Rough figures, taken from calculations and perturbed at random

We ran approximate hybrid DFT (HSE06) on fluorine at an interstitial site neighboring fluorine at an interstitial site in monoclinic Ga1 In1 O4 Zn1 in P2/m (ordered alloy phase) (remark: F_i can rearrange into a lower defect) and found that its binding energy (positive if they attract) (between neutral defects) is 2.78 eV.
We ran approximate hybrid DFT (HSE06) on hafnium-site tungsten neighboring hydrogen at an interstitial site in monoclinic ordered Hf₀.₅Zr₀.₅O₂ in Pc (ordered alloy phase) and found that its binding energy (positive if they attract) (W_Hf(0) + H_i(-1) → W_Hf–H_i(-1)) is 0.54 eV.
When C on O's site next to Sr on Hf's site in monoclinic HfO2 in P21/c is calculated with approximate hybrid DFT (HSE06) (remark: the host may rearrange around C_O–Sr_Hf(+1)), the transition level above valence band (+2/+1) is 3.4 eV.
We ran approximate hybrid DFT (HSE06) on silicon-site magnesium neighboring silicon-site magnesium in 4H-SiC (remark: Mg_Si–Mg_Si can rearrange into a lower defect) and found that its binding energy (positive if they attract) (Mg_Si(-1) + Mg_Si(-1) → Mg_Si–Mg_Si(-2)) is 0.4 eV.
When oxygen-site sulfur neighboring lithium at an interstitial site in β-Ga₂O₃ in C2/m is calculated with approximate hybrid DFT (HSE06) (remark: S_O–Li_i(+5) may not be converged; S_O(+4) may not be converged; the host may rearrange around S_O(+4)), the binding energy (positive if they attract) (S_O(+4) + Li_i(+1) → S_O–Li_i(+5)) is -1.34 eV.
We ran approximate hybrid DFT (HSE06) on titanium-site aluminum neighboring titanium-site yttrium in anatase TiO₂ (remark: the host may rearrange around Al_Ti–Y_Ti(+1); a lower state of Al_Ti–Y_Ti(+1) may be missing) and found that its transition level above valence band (+1/0) is 0.99 eV.
We ran approximate hybrid DFT (HSE06) on tin-site gallium neighboring tin-site niobium in rutile SnO₂ and found that its transition level above valence band (+1/0) is 0.83 eV.
When aluminum-site boron neighboring an aluminum vacancy in 2H-AlN is calculated with approximate hybrid DFT (HSE06) (remark: B_Al–v_Al can rearrange into a lower defect; v_Al can rearrange into a lower defect), the binding energy (positive if they attract) (Fermi level at the conduction band's bottom) is 0.42 eV.
When diffusion of oxygen-site fluorine via oxygen vacancies in tetragonal O2 Zr1 in P4₂/nmc (tetragonal, q=+3) is calculated with approximate DFT (r2SCAN) (remark: The guest and the vacancy have formal charges of one sign, so they may repel, and be kept together only by the definition), the migration barrier (within the (0 0 1) plane) is 0.76 eV.
When oxygen-site fluorine neighboring germanium-site hafnium in α-quartz GeO₂ is calculated with approximate hybrid DFT (HSE06) (remark: F_O–Hf_Ge(-1) has rearranged away from the named sites), the transition level below conduction band (+1/-1) is 1.24 eV.
We ran approximate hybrid DFT (HSE06) on silicon-site zirconium neighboring a silicon vacancy in low quartz (SiO₂) (remark: Zr_Si–v_Si can rearrange into a lower defect) and found that its binding energy (positive if they attract) (between neutral defects) is 2.61 eV.
When Feᵢ diffusion in cubic Ge in Fd-3m (diamond-cubic, q=0, unpaired electrons: 2) is calculated with approximate DFT (r2SCAN) (remark: The search reached its limit of time before it had tried every likely hop, so a lower path is likelier than usual; By the program's test, r2SCAN's top is a crossing of two electronic states, and not a smooth saddle), the migration barrier (in all three dimensions) is 0.77 eV.
When a substitutional boron dopant neighboring a substitutional gallium dopant in diamond cubic Si in Fd-3m is calculated with approximate hybrid DFT (HSE06), the transition level above valence band (-1/-2) is 0.55 eV.
When diffusion of nickel-site indium via nickel vacancies in cubic Ni1 Si2 in Fm-3m (fluorite-type) is calculated with approximate DFT (r2SCAN) (remark: In r2SCAN the search met a form with two or more host atoms on other elements' sites, 3.3 eV under the path's top), the migration barrier (in all three dimensions) is 3.79 eV.
When Asᵢ diffusion in rhombohedral Al1 La1 O3 in R-3c (rhombohedral, q=-1) is calculated with approximate DFT (r2SCAN) (remark: r2SCAN's barrier changed by -0.35 eV from the smaller supercell to the larger, so it may not be converged in the cell's size), the migration barrier (in all three dimensions) is 0.52 eV.
When La on Al's site next to a vacancy of Al in α-Al2O3 in R-3c is calculated with approximate hybrid DFT (HSE06) (remark: La_Al–v_Al(+2) can rearrange into a lower defect; the host may rearrange around La_Al–v_Al(+2); La_Al–v_Al can rearrange into a lower defect; v_Al(+3) can rearrange into a lower defect; the host may rearrange around v_Al(+3); v_Al can rearrange into a lower defect), the binding energy (positive if they attract) (Fermi level at the valence band's top) is 0.88 eV.